# Machine-learning estimates for real and hypothetical materials (not first-principles results)

| Crystal | Functional | Remark | ΔEf [eV/atom] |
|---|---|---|---|
| a-TaGeYOx (Ta:Ge:Y = 37:37:26) | ML-r2SCAN | a learned potential made the glass | -2.84 |
| a-Si-La-O-N (cation ratio Si:La = 91:9, N/(N+O) = 0.15) | ML-r2SCAN | a learned potential made the glass | -2.64 |
| amorphous silicon aluminum tantalum oxide (Al/(Si+Al+Ta) = 0.11, Ta/(Si+Al+Ta) = 0.07) | ML-r2SCAN | a learned potential made the glass | -2.93 |
| a-LaAlGeTiOx (La:Al:Ge:Ti = 66:16:13:5) | ML-r2SCAN | a learned potential made the glass | -3.33 |
| a-Ge–Si–Se–S (5 at.% Ge, 16 at.% Si, 52 at.% Se and 27 at.% S) | ML-r2SCAN+D3 | a learned potential made the glass | -0.25 |
| amorphous As55Si10Sb10S25 | ML-r2SCAN+D3 | a learned potential made the glass | -0.08 |
| a-Ge–Sb–Te–Se (11 at.% Ge, 14 at.% Sb, 57 at.% Te and 18 at.% Se) | ML-r2SCAN+D3 | a learned potential made the glass | 0.00 |
| a-Ga–S (16 at.% Ga and 84 at.% S) | ML-r2SCAN+D3 | a learned potential made the glass | -0.16 |